ML-r²SCAN gives Na2AgSn2AsS8 (space group P3) a modulus of rigidity of 9.9 GPa.
ML-r²SCAN gives AlPd5 (space group P-62m) a modulus of rigidity of 46.0 GPa.
ML-r2SCAN+rVV10 gives the potassium barium indium telluride KBaInTe2 (space group R3m) a modulus of rigidity of 9.2 GPa.
ML-r²SCAN gives AuPt7Ga8 intermetallic (space group Pm) a modulus of rigidity of 53 GPa.
ML-r²SCAN predicts that Ca6Sc10Al5Au3 intermetallic (space group P4_2/m) has a modulus of rigidity of 28.9 GPa.
ML-r²SCAN predicts that the magnesium nickel oxide MgNiO3 (space group R-3c) has a modulus of rigidity of 113 GPa.
ML-r²SCAN gives Ba40CuAg8Ir7 intermetallic (space group Cmmm) a modulus of rigidity of 6.9 GPa.
ML-r²SCAN gives La12SnGe4Se28 (space group P1) a modulus of rigidity of 24.4 GPa.